Q: What does ML-LDA give for the (11-20) surface of PbAl2O(BO3)2 in R-3c?
A: The surface energy is 0.9 J m⁻².

Q: What does ML-r2SCAN+rVV10 give for an AsP<sub>7</sub>O<sub>8</sub>F<sub>24</sub>(1-12) slab in P1?
A: The surface energy is 0.1 J m⁻².

Q: What does ML-r²SCAN give for a ScAl<sub>2</sub>Sn(221) slab in Cmcm?
A: The surface energy is 0.9 J m⁻².

Task: estimate the ML-r²SCAN result for a Si<sub>2</sub>Be(001) slab in I4/mmm.
Answer: surface energy 1.1 J m⁻²

Task: estimate the ML-r²SCAN result for a Sc<sub>4</sub>SiGa<sub>12</sub>(100) slab in Im-3m.
Answer: surface energy 0.9 J m⁻²

Task: estimate the ML-r²SCAN result for the (107) surface of Y4SiS3 in I4/mmm.
Answer: surface energy 0.8 J m⁻²

Task: estimate the ML-r²SCAN result for a SrMgNiSn<sub>2</sub>(112) slab in P4/nmm.
Answer: surface energy 0.8 J m⁻²

Q: What does ML-r2SCAN+rVV10 give for a SrCaHgP<sub>2</sub>(110) slab in Cmc2<sub>1</sub>?
A: The surface energy is 0.9 J m⁻².

Q: What does ML-r²SCAN give for the (501) surface of Cr4Al in I4/m?
A: The surface energy is 2.6 J m⁻².

Q: What does ML-r²SCAN give for a RbTa<sub>3</sub>O<sub>8</sub>(102) slab in P2<sub>1</sub>/c?
A: The surface energy is 0.8 J m⁻².

Q: What does ML-r²SCAN give for the (102) surface of Sc3TiRh4 in P4/mmm?
A: The surface energy is 1.8 J m⁻².

Q: What does ML-r²SCAN give for a (010) slab of nickel orthovanadate (Ni<sub>3</sub>V<sub>2</sub>O<sub>8</sub>) in P-1?
A: The surface energy is 0.8 J m⁻².

Task: estimate the ML-r2SCAN+rVV10 result for a Cs<sub>4</sub>Ca<sub>2</sub>GeSb<sub>4</sub>(101) slab in C2.
Answer: surface energy 0.3 J m⁻²

Task: estimate the ML-r²SCAN result for a Lu<sub>5</sub>GeS<sub>4</sub>(001) slab in I4/m.
Answer: surface energy 0.8 J m⁻²

Task: estimate the ML-r2SCAN+rVV10 result for a Nb<sub>3</sub>W<sub>2</sub>Pt<sub>3</sub>C(111) slab in C2/m.
Answer: surface energy 2.9 J m⁻²

Q: What does ML-r²SCAN give for a Zr<sub>2</sub>CdZn<sub>2</sub>(001) slab in I4/mmm?
A: The surface energy is 1.2 J m⁻².

Q: What does ML-r²SCAN give for a (210) slab of strontium titanate (SrTiO<sub>3</sub>) in Pm-3m?
A: The surface energy is 1.3 J m⁻².

Q: What does ML-r²SCAN give for the (20-1) surface of Ca8Ag2Sn in C2/m?
A: The surface energy is 0.6 J m⁻².

Task: estimate the ML-r2SCAN+rVV10 result for a Ca<sub>3</sub>HgSe<sub>4</sub>(110) slab in Pm-3m.
Answer: surface energy 0.6 J m⁻²

Q: What does ML-r2SCAN+rVV10 give for an In<sub>2</sub>Si<sub>7</sub>S<sub>14</sub>(111) slab in P1?
A: The surface energy is 0.3 J m⁻².

Q: What does ML-r2SCAN+rVV10 give for a Sc<sub>2</sub>WO<sub>6</sub>(112) slab in P2<sub>1</sub>/c?
A: The surface energy is 1.2 J m⁻².

Q: What does ML-r²SCAN give for the (100) surface of Tl3I2F in I-4?
A: The surface energy is 0.1 J m⁻².

Task: estimate the ML-r2SCAN+rVV10 result for a BaMg<sub>4</sub>Ag<sub>4</sub>(110) slab in I4/m.
Answer: surface energy 0.8 J m⁻²

Task: estimate the ML-r²SCAN result for a (010) slab of calcium silicon nitride (CaSiN<sub>2</sub>) in P1.
Answer: surface energy 1.6 J m⁻²

Task: estimate the ML-r²SCAN result for a LiGe<sub>2</sub>As<sub>3</sub>(110) slab in Cmc2<sub>1</sub>.
Answer: surface energy 0.5 J m⁻²

Q: What does ML-r²SCAN give for a (10-10) slab of cadmium selenide (CdSe) in P6<sub>3</sub>mc?
A: The surface energy is 0.3 J m⁻².

Q: What does ML-r²SCAN give for a ZrTi<sub>5</sub>VSb<sub>7</sub>(001) slab in Pm?
A: The surface energy is 0.9 J m⁻².

Task: estimate the ML-r²SCAN result for an Ag<sub>3</sub>S(10-13) slab in P-31m.
Answer: surface energy 0.5 J m⁻²

Task: estimate the ML-r²SCAN result for a MgZr<sub>2</sub>S<sub>4</sub>(023) slab in P2/m.
Answer: surface energy 0.5 J m⁻²

Task: estimate the ML-r²SCAN result for a Sr<sub>3</sub>Y<sub>2</sub>ZnGe<sub>3</sub>(30-1) slab in P2.
Answer: surface energy 0.8 J m⁻²

Task: estimate the ML-r²SCAN result for a PbSnTe<sub>2</sub>(110) slab in P4/mmm.
Answer: surface energy 0.2 J m⁻²

Task: estimate the ML-r²SCAN result for a HfRh<sub>4</sub>Zn<sub>2</sub>Ga(001) slab in P4/mmm.
Answer: surface energy 2.3 J m⁻²